Every entry in this file is a machine-learned estimate of what the listed functional would return, not a calculated or measured result. Some random noise has been added.

The estimated r2SCAN+rVV10 work of adhesion (energy per area to part the interface into relaxed surfaces, leaving the impurity where the energy is lower) for the Al(001)/C40-type TaSi2(0001) boundary decorated with 4.1e14 N atoms per square centimetre (remark: this method has passed no lab check, and failed one on pairs that react) is 2.49 J/m2.
Q: What is the estimated r2SCAN work of separation for Co(0001) on La2SiO5(100) (X1 oxyorthosilicate structure) with 0.10 ML of Ti trapped beneath the film (remark: not checked against measurements)? A: 1.7 J/m².
The estimated r2SCAN prediction for the relaxed work of separation of the interface between Au(001) and SnO2(100) (rutile structure) containing 0.18 ML of C (remark: not checked against measurements) is about 0.1 J/m2.
We report the estimated r2SCAN relaxed work of separation for an interface holding 2.2 atoms of B per square nanometre between Au(111) and SrO-ended cubic perovskite-type SrTiO3(001) (remark: not checked against measurements) as 1.05 J/m2.
Estimated r2SCAN+rVV10 predicts the work of separation after relaxation for the interface between Os(0001) and B-ended aluminium diboride-type ScB2(0001) containing Cl impurities at 1.0e15 cm⁻² (remark: this method has passed no lab check, and failed one on pairs that react) to be about 0.93 J/m2.
The predicted film-substrate work of separation (including relaxation, with the impurity remaining on the surface where it is more stable) for Mo(110) on β-gallia-type Ga2O3(100) with 12.8 atoms of N per square nanometre where the two meet (remark: this method failed a lab check: a work of adhesion's change between two substrates), using estimated r2SCAN+rVV10, is 1.0 J/m².
In the estimated r2SCAN description of B-ended VB2(0001) (aluminium diboride structure) coated with Pb(111), with O at an areal density of 5.8 nm^-2 at the boundary (remark: not checked against measurements), the work of separation (relaxed, with the impurity staying on whichever surface gives the lower energy) is 0.6 J/m2.
The estimated r2SCAN result for the relaxed separation energy per unit area of the Pb(001)/TiO2-ended SrTiO3(001) (cubic perovskite structure) boundary decorated with 13.2 atoms/nm² of B (remark: not checked against measurements) is 1.5 J/m2.
For the Pd(111)/Ta2C(01-12) (anti-CdI2 structure) interface with H impurities at 1.3e15 cm⁻² (remark: not checked against measurements), the film-substrate work of separation (including relaxation, with the impurity remaining on the surface where it is more stable) at the estimated r2SCAN level of theory is 3.1 J/m².
For reference, the estimated r2SCAN+rVV10 relaxed separation work (lower of the values for leaving the impurity on the film or on the substrate) for Ni(111) bonded to SrMoO4(001) (scheelite structure) with 8.6e14 C atoms per square centimetre in between (remark: this method failed a lab check: a work of adhesion's change between two substrates) is 0.4 J/m2.
